Surrogate-model predictions

When a Fd-3m ZrMo2 (110)/F-43m gallium nitride (110) junction is calculated with estimated r2SCAN+rVV10 (remark: this method failed a lab check: work of separation), the work of separation (WoS) is 3.69 J/m2.
When a Pm-3m Pd3Sn (100)/P4/nmm lanthanum copper oxysulfide (102) junction is calculated with estimated r2SCAN+rVV10 (remark: this method failed a lab check: work of separation), the work of separation (WoS) is 1.67 J/m2.
When Cmcm YGe3(010) on Fd-3m LaRh2(110) is calculated with estimated r2SCAN+rVV10, the work of separation (WoS) is 3.61 J/m2.
We ran estimated r2SCAN+rVV10 on Pm-3m BaSnO3(110) on Pnma Sb2Se3(100) and found that its work of separation (WoS) is 0.7 J/m2.
We ran estimated r2SCAN+rVV10 on Fm-3m NdSe(100) on R-3c Ti2O3(01-12) and found that its work of separation (WoS) is 1.31 J/m2.
We ran estimated r2SCAN+rVV10 on Pm-3m SmRh(100) on P4/mmm TaRu(101) and found that its work of separation (WoS) is 4.31 J/m2.
When an I4/mmm Mn2Au (001)/I4/m Ta4N5 (001) junction is calculated with estimated r2SCAN+rVV10, the work of separation (WoS) is 2.92 J/m2.
When a Cmcm niobium monoboride (001)/Pm-3m TmIn3 (111) junction is calculated with estimated r2SCAN+rVV10, the work of separation (WoS) is 2.74 J/m2.
When a Pnnm osmium diphosphide (101)/Fm-3m SnF3 (100) junction is calculated with estimated r2SCAN+rVV10, the work of separation (WoS) is 0.72 J/m2.
We ran estimated r2SCAN+rVV10 on a R-3c LaCuO3 (11-20)/Imm2 Cu2SnTe3 (010) junction and found that its work of separation (WoS) is 0.82 J/m2.
We ran estimated r2SCAN+rVV10 on a Pm-3m yttrium hexaboride (110)/I4/mmm zirconium trialuminide (001) junction and found that its work of separation (WoS) is 2.71 J/m2.
When Pnma GeS(100) on P63mc CuI(10-10) is calculated with estimated r2SCAN+rVV10, the work of separation (WoS) is 0.4 J/m2.
We ran estimated r2SCAN+rVV10 on P63/mmc TiSe(10-10) on Fm-3m LaMg3(110) and found that its work of separation (WoS) is 1.38 J/m2.
We ran estimated r2SCAN+rVV10 on a Pnnm platinum digermanide (101)/Fm-3m LaMg3 (111) junction and found that its work of separation (WoS) is 2.58 J/m2.
We ran estimated r2SCAN+rVV10 on a P21/m Ta2Se3 (10-1)/P2/c scandium tantalate (010) junction (remark: this method failed a lab check: work of separation) and found that its work of separation (WoS) is 0.31 J/m2.
We ran estimated r2SCAN+rVV10 on a P-3m1 CaMg2Sb2 (10-11)/P42/mnm nickel fluoride (101) junction and found that its work of separation (WoS) is 0.76 J/m2.
When a P63/mmc InGaO3 (0001)/R-3 CaPdF6 (01-12) junction is calculated with estimated r2SCAN+rVV10, the work of separation (WoS) is 0.84 J/m2.
When a Pnma Pd3B (010)/Pnma yttrium scandate (110) junction is calculated with estimated r2SCAN+rVV10 (remark: this method failed a lab check: work of separation), the work of separation (WoS) is 1.48 J/m2.
When a P-3m1 discandium carbide (0001)/P-3m1 hafnium ditelluride (0001) junction is calculated with estimated r2SCAN+rVV10, the work of separation (WoS) is 1.76 J/m2.
We ran estimated r2SCAN+rVV10 on a P63/mmc niobium diselenide (0001)/Pm-3m YMg (110) junction and found that its work of separation (WoS) is 2.39 J/m2.
When a P4/mmm iron platinum (100)/P21/c lanthanum vanadate (010) junction is calculated with estimated r2SCAN+rVV10 (remark: this method failed a lab check: work of separation), the work of separation (WoS) is 1.24 J/m2.
When Fm-3m TaC(100) on R-3c CaCO3(21-34) is calculated with estimated r2SCAN+rVV10 (remark: this method failed a lab check: work of separation), the work of separation (WoS) is 0.93 J/m2.
When a Pm-3m PrMg (100)/P4/nmm lanthanum fluorosulfide (101) junction is calculated with estimated r2SCAN+rVV10 (remark: this method failed a lab check: work of separation), the work of separation (WoS) is 1.74 J/m2.
We ran estimated r2SCAN+rVV10 on platinum (001) bonded to α-cristobalite-structured silica (001) (remark: this method failed a lab check: a work of adhesion's change between two substrates) and found that its interfacial cleavage energy is 1.85 J/m2.
We ran estimated r2SCAN+rVV10 on a R-3c iridium trifluoride (0001)/R-3m MgB9N (0001) junction and found that its work of separation (WoS) is 3.78 J/m2.
We ran estimated r2SCAN+rVV10 on Al(001) on TaB(111) (CrB structure) (remark: this method has passed no lab check, and failed one on pairs that react) and found that its interfacial cleavage energy is 3.45 J/m2.
We ran estimated r2SCAN+rVV10 on a Pa-3 MgSe2 (100)/F-43m indium antimonide (100) junction and found that its work of separation (WoS) is 0.69 J/m2.
When an I4/mmm zirconium dihydride (101)/Cmcm CaAg (001) junction is calculated with estimated r2SCAN+rVV10, the work of separation (WoS) is 1.36 J/m2.
When a Pnma strontium zinc oxide (001)/P-3m1 thulium oxysulfide (0001) junction is calculated with estimated r2SCAN+rVV10, the work of separation (WoS) is 1.52 J/m2.
We ran estimated r2SCAN+rVV10 on nickel (111) bonded to niobium nitride (110) (remark: this method has passed no lab check, and failed one on pairs that react) and found that its interfacial cleavage energy is 3.62 J/m2.
We ran estimated r2SCAN+rVV10 on P63/m Nb3S4(10-10) on P21/m ZrTe3(10-1) and found that its work of separation (WoS) is 1.22 J/m2.
We ran estimated r2SCAN+rVV10 on a Pm-3m lanthanum hexaboride (111)/Pm-3m YbIn (111) junction and found that its work of separation (WoS) is 1.63 J/m2.